Surrogate-model predictions

Task: estimate the ML-HSE06 result for the 1NN complex of a vacancy left by a missing Zn atom with La on the Zn sublattice in InGaZnO4 in P2/m (an ordered alloy).
Answer: reaction energy gain for La_Zn(+1) + v_Zn(0) → La_Zn–v_Zn(+1) 0.7 eV

Task: estimate the ML-estimated HSE06 result for a nearest-neighbor pair of interstitial oxygen and a gallium atom occupying a zirconium site in Hf0.5Zr0.5O2 in hafnia's polar orthorhombic form, with Hf and Zr in alternate (001) planes.
Answer: association energy for Ga_Zr(-3) + O_i(-2) → Ga_Zr–O_i(-5) 0.01 eV

Q: What does estimated r2SCAN give for interstitial Cr in the +3 charge state in zinc-blende GaAs?
A: The migration energy is 1.26 eV.

Task: estimate the ML-predicted HSE06 result for an extra, interstitial oxygen atom beside tungsten on the hafnium site in HfO2 in Pca21 (remark: shallow levels aren't counted).
Answer: (-3/-5) level measured from the valence band maximum 5.3 eV

Task: estimate the estimated r2SCAN result for Sn hopping via vacancies in Si in Fd-3m (diamond-cubic, on Si's site, paired with a vacancy of Si, charge +1).
Answer: migration barrier 1.69 eV

Q: What does surrogate r2SCAN give for Fe_int with charge 0 in quartz-type GeO2?
A: The migration energy is 0.39 eV.

Q: What does ML-predicted HSE06 give for one Ba atom in place of a host Zr atom with Ti occupying one Zr site as its nearest neighbour in monoclinic ZrO2 (remark: shallow levels aren't counted)?
A: The ε(-2/-3) referenced to the valence band edge is 4.38 eV.

Task: estimate the estimated HSE06 result for the nearest-neighbour pair of the Si_N substitutional defect and O at a site normally held by N in wurtzite GaN (remark: shallow levels aren't counted).
Answer: energy of the +2/+1 transition below the conduction band bottom 2.42 eV